# Output of a DFT surrogate for known or invented materials (not calculations)

We ran ML-r²SCAN on amorphous silicon yttrium tantalum oxide (Y/(Si+Y+Ta) = 0.33, Ta/(Si+Y+Ta) = 0.11) (remark: a learned potential made the glass) and found that its estimated Eg including tail states is 4.26 eV.
When a-SiYON (29 at.% Si, 8.7 at.% Y, 44.9 at.% O and 17.4 at.% N) is calculated with ML-r²SCAN (remark: a learned potential made the glass), the estimated Eg including tail states is 3.69 eV.
We ran ML-HSE on a-SiYMgON (20.4 at.% Si, 11.6 at.% Y, 9.6 at.% Mg, 39.7 at.% O and 18.7 at.% N) (remark: a learned potential made the glass) and found that its estimated Eg including tail states is 4.32 eV.
When amorphous Si58Al32Y10 oxynitride with 23% N is calculated with ML-HSE (remark: a learned potential made the glass), the estimated Eg including tail states is 4.67 eV.
When a-SiScAlON (22.7 at.% Si, 13.3 at.% Sc, 3.1 at.% Al, 42.6 at.% O and 18.3 at.% N) is calculated with ML-HSE (remark: a learned potential made the glass), the estimated Eg including tail states is 4.28 eV.
We ran ML-HSE on amorphous As41Se59 (remark: a learned potential made the glass) and found that its estimated electronic gap not counting tail states is 2.18 eV.
When a-Ge–Sb–Te (42 at.% Ge, 4 at.% Sb and 54 at.% Te) is calculated with ML-HSE (remark: a learned potential made the glass), the estimated electronic gap not counting tail states is 1.20 eV.
We ran ML-HSE on amorphous Ge32Si9Sb6Se45Te8 (remark: a learned potential made the glass) and found that its estimated electronic gap not counting tail states is 1.84 eV.